Estimated by a model fitted to DFT

crystal	symmetry	system	method	remark	result
polar orthorhombic HfO2	Pca21, orthorhombic	nickel interstitial paired with the vanadium interstitial	ML-HSE06	shallow levels aren't counted	(5+/4+) CTL above the VBM 1.94 eV
3C-SiC	F-43m, cubic	As_Si–N_Si complex	ML-estimated HSE06	-	Eb for p-type limit, EF = Ev (energy cost of separating the pair) -0.35 eV